- orthorhombic molybdic anhydride (Pbcn, no. 60), H<sub>i</sub> defect, under the most favorable growth conditions for the defect: ML-r2SCAN with HSE06 band edges (remark: further charges may be stable) formation energy with Fermi level at valence band top (charge +1) -2.2 eV
- orthorhombic Cu<sub>5</sub>ScS<sub>4</sub> (Immm, no. 71): ML-r2SCAN+rVV10 and r2SCAN elastic constant (C12) 57 GPa
- Sr9Ga6Sb4P8 (P41): ML-r2SCAN+rVV10 and r2SCAN largest longitudinal e 0.2 C/m²
- cubic EuGaO<sub>3</sub> (Pm-3m, no. 221): ML-r2SCAN shifted to the HSE06 gap onset of direct absorption at 10 per μm 3.2 eV